Estimated by a model fitted to DFT

- sinoite (N$_{2}$OSi$_{2}$), defect pair of Be incorporated on the Si sublattice and Se incorporated on the O sublattice: surrogate HSE06 (remark: shallow levels aren't counted) (0/-1) CTL above the VBM 1.91 eV
- Cu2O (Pn-3m), Ga on Cu's site next to interstitial Cl: ML-estimated HSE06 binding energy of the complex (Ga$_{\mathrm{Cu}}^{×}$ + Cl$_{\mathrm{i}}$′ → (Ga$_{\mathrm{Cu}}$–Cl$_{\mathrm{i}}$)′, positive = bound) 0.38 eV
- ZrSiO4 (I41/amd), Be on Si's site next to Zn on Si's site: ML-predicted HSE06 (remark: shallow levels aren't counted) (-3/-4) CTL below the CBM 3.69 eV
- θ-Al$_{2}$O$_{3}$, defect pair of B incorporated on the Al sublattice and a Na interstitial defect: ML-predicted HSE06 (remark: shallow levels aren't counted) (+2/+1) CTL above the VBM 0.11 eV
- h-BN (P63/mmc), C on N's site next to Nb on B's site: surrogate HSE06 binding energy of the complex (C$_{\mathrm{N}}$′ + Nb$_{\mathrm{B}}^{•}$ → (C$_{\mathrm{N}}$–Nb$_{\mathrm{B}}$)$^{×}$, positive = bound) 2.05 eV
- TeZn, Sc diffusing interstitially, charge state +3: surrogate HSE06 migration barrier 1.19 eV
- CuAu-type As$_{2}$GaIn, defect pair of Br incorporated on the As sublattice and Ti incorporated on the In sublattice, compositionally ordered alloy: estimated HSE06 binding energy of the complex (E$_{F}$ at the CBM, positive = bound) -0.21 eV
- rhombohedral LiO$_{3}$Ta, Ru diffusing interstitially, charge state +4: surrogate r²SCAN migration barrier 2.37 eV
- cubic diamond (C), defect pair of In at a substitutional site and Sn at a substitutional site: ML-HSE06 binding energy of the complex (In$_{\mathrm{C}}^{•}$ + Sn$_{\mathrm{C}}^{×}$ + h⁺ → (In$_{\mathrm{C}}$–Sn$_{\mathrm{C}}$)$^{••}$, positive = bound) 2.64 eV
- HfO$_{2}$ (Pca2$_{1}$, No. 29), defect pair of Ni incorporated on the Hf sublattice and Sc incorporated on the Hf sublattice: ML-predicted HSE06 binding energy of the complex (Ni$_{\mathrm{Hf}}^{×}$ + Sc$_{\mathrm{Hf}}$′ → (Ni$_{\mathrm{Hf}}$–Sc$_{\mathrm{Hf}}$)′, positive = bound) 0.17 eV
- bixbyite In$_{2}$O$_{3}$, defect pair of a F interstitial defect and a Fe interstitial defect: ML-HSE06 (remark: shallow levels aren't counted) (+2/+1) CTL above the VBM 0.96 eV
- anatase TiO2 (I41/amd), Ni on Ti's site next to a vacancy of Ti: ML-predicted HSE06 (remark: shallow levels aren't counted) (-1/-2) CTL above the VBM 1.71 eV
- HfO$_{4}$Si (I4$_{1}$/amd, No. 141), defect pair of Lu incorporated on the Si sublattice and Mo incorporated on the Hf sublattice: surrogate HSE06 binding energy of the complex (E$_{F}$ at midgap, positive = bound) 0.41 eV
- β-Ga2O3 (C2/m), Si on Ga's site next to interstitial Li: surrogate HSE06 binding energy of the complex (neutral defects, positive = bound) -0.36 eV
- α-SnO (P4/nmm), interstitial Cr next to interstitial F: surrogate HSE06 binding energy of the complex (Cr$_{\mathrm{i}}^{•••}$ + F$_{\mathrm{i}}$′ → (Cr$_{\mathrm{i}}$–F$_{\mathrm{i}}$)$^{••}$, positive = bound) 0.97 eV
- zinc-blende ZnSe (F-43m), P on Zn's site next to interstitial Fe: ML-estimated HSE06 binding energy of the complex (E$_{F}$ at the VBM, positive = bound) -0.48 eV
- alpha-quartz O$_{2}$Si, defect pair of Re incorporated on the Si sublattice and an O vacancy defect: ML-estimated HSE06 binding energy of the complex (neutral defects, positive = bound) 1.27 eV
- zinc-blende SZn, defect pair of Al incorporated on the Zn sublattice and I incorporated on the S sublattice: ML-HSE06 (remark: shallow levels aren't counted) (+2/0) CTL above the VBM 2.58 eV
- fluorite-type CoSi$_{2}$, diffusion of Si-site Ag via Si vacancies: ML-predicted r²SCAN migration barrier 1.79 eV
- monoclinic O$_{2}$Zr, defect pair of Al incorporated on the Zr sublattice and Be incorporated on the Zr sublattice: surrogate HSE06 binding energy of the complex (Al$_{\mathrm{Zr}}^{•}$ + Be$_{\mathrm{Zr}}^{•}$ → (Al$_{\mathrm{Zr}}$–Be$_{\mathrm{Zr}}$)$^{••}$, positive = bound) 1.29 eV
- GaInO$_{4}$Zn (P2/m, No. 10), defect pair of Sb incorporated on the Zn sublattice and Sn incorporated on the Ga sublattice, compositionally ordered alloy: ML-estimated HSE06 binding energy of the complex (Sb$_{\mathrm{Zn}}^{•••}$ + Sn$_{\mathrm{Ga}}^{•}$ → (Sb$_{\mathrm{Zn}}$–Sn$_{\mathrm{Ga}}$)$^{••••}$, positive = bound) -1 eV
- 4H-CSi (P6$_{3}$mc, No. 186), defect pair of O incorporated on the Si sublattice and Sc incorporated on the Si sublattice: ML-HSE06 binding energy of the complex (O$_{\mathrm{Si}}^{×}$ + Sc$_{\mathrm{Si}}$′ → (O$_{\mathrm{Si}}$–Sc$_{\mathrm{Si}}$)′, positive = bound) 0.92 eV
- GaP, diffusion of P-site Br via P vacancies, charge state -1: ML-predicted r²SCAN migration barrier 2.86 eV
- Ge (Fd-3m), Sb migration by the interstitial mechanism, diamond-cubic, charge -1: ML-r²SCAN migration barrier 0.94 eV
- bulk 2H-S$_{2}$W, Zr diffusing interstitially, charge state +4: ML-r²SCAN migration barrier 1.4 eV
- AlAs, P diffusing interstitially, charge state -1: surrogate r²SCAN migration barrier 0.93 eV
- HfZrO4 (Pc), interstitial Mn next to interstitial O, an ordered alloy: ML-predicted HSE06 binding energy of the complex (Fermi level at the host's own trapped hole's level, positive = bound) -1.37 eV
- GaN, defect pair of Ca incorporated on the Ga sublattice and Na incorporated on the Ga sublattice: surrogate HSE06 binding energy of the complex (Ca$_{\mathrm{Ga}}$′ + Na$_{\mathrm{Ga}}^{×}$ → (Ca$_{\mathrm{Ga}}$–Na$_{\mathrm{Ga}}$)′, positive = bound) 0.42 eV
- zinc-blende AsB, Si diffusing interstitially, charge state -2: ML-estimated r²SCAN migration barrier 1.52 eV
- cubic O$_{3}$Y$_{2}$ (Ia-3, No. 206), defect pair of In incorporated on the Y sublattice and Ti incorporated on the Y sublattice: ML-HSE06 (remark: shallow levels aren't counted) (-2/-3) CTL above the VBM 5.65 eV
- cubic O$_{3}$Sc$_{2}$ (Ia-3, No. 206), defect pair of a Cl interstitial defect and a Co interstitial defect: estimated HSE06 binding energy of the complex (neutral defects, positive = bound) 1.56 eV
- hexagonal La2O3 (P-3m1), In on La's site next to Mo on La's site: surrogate HSE06 (remark: shallow levels aren't counted) (+2/+1) CTL below the CBM 2.79 eV